Within ML-DFT (r2SCAN), a Co$_3$Ga gate electrode on a-Al$_2$O$_3$, interfacial oxygen 2 nm⁻² (remark: a learned potential made the glass; this method failed a lab check) is found to have an effective work function of 4.74 eV.
Within ML-DFT (r2SCAN), a Mn$_3$W gate electrode on a-ZrO$_2$ (remark: a learned potential made the glass; this method failed a lab check) is found to have an effective work function of 4.16 eV.
Within ML-DFT (r2SCAN), a crystalline Hf$_3$MoC$_4$ gate electrode on a-SiO$_2$ (remark: a learned potential made the glass; this method failed a lab check) is found to have an effective work function of 3.92 eV.
W3Mg on amorphous Al2O3 was studied in ML-DFT (r2SCAN) (remark: a learned potential made the glass; this method failed a lab check), where its effective work function equals 3.48 eV.
SnBa on amorphous Al2O3 was studied in ML-DFT (r2SCAN) (remark: a learned potential made the glass; this method failed a lab check), where its effective work function equals 3.27 eV.
Within ML-DFT (r2SCAN), a PtV gate electrode on a-Al$_2$O$_3$ (remark: a learned potential made the glass; this method failed a lab check) is found to have an effective work function of 4.53 eV.
Within ML-DFT (r2SCAN), a crystalline ZrN gate electrode on a-ZrO$_2$, interfacial oxygen 2 nm⁻² (remark: a learned potential made the glass; this method failed a lab check) is found to have an effective work function of 3.59 eV.
a Ta$_3$Ag gate electrode on a-Al$_2$O$_3$ was studied in ML-DFT (r2SCAN) (remark: a learned potential made the glass; this method failed a lab check), where its effective work function equals 3.88 eV.
a crystalline AgTa gate electrode on a-SiO$_2$ was studied in ML-DFT (r2SCAN) (remark: a learned potential made the glass; this method failed a lab check), where its effective work function equals 3.93 eV.
crystalline Mo3NbC4 on amorphous HfO2 was studied in ML-DFT (r2SCAN) (remark: a learned potential made the glass; this method failed a lab check), where its effective work function equals 4.31 eV.
a crystalline Ir gate electrode on a-HfSiO$_4$ was studied in ML-DFT (r2SCAN) (remark: a learned potential made the glass; this method failed a lab check), where its effective work function equals 5.41 eV.
a TiW gate electrode on a-HfSiO$_4$ was studied in ML-DFT (r2SCAN) (remark: a learned potential made the glass; this method failed a lab check), where its effective work function equals 3.99 eV.
a Mo$_3$Mn gate electrode on a-ZrO$_2$ was studied in ML-DFT (r2SCAN) (remark: a learned potential made the glass; this method failed a lab check), where its effective work function equals 4.02 eV.
Within ML-DFT (r2SCAN), a largely disordered Zr$_3$Rh gate electrode on a-ZrO$_2$ (remark: a learned potential made the glass; this method failed a lab check) is found to have an effective work function of 3.61 eV.
a crystalline WN gate electrode on a-HfSiO$_4$ was studied in ML-DFT (r2SCAN) (remark: a learned potential made the glass; this method failed a lab check), where its effective work function equals 4.51 eV.
Within ML-DFT (r2SCAN), an Au$_3$Hf gate electrode on a-Al$_2$O$_3$ (remark: a learned potential made the glass; this method failed a lab check) is found to have an effective work function of 4.31 eV.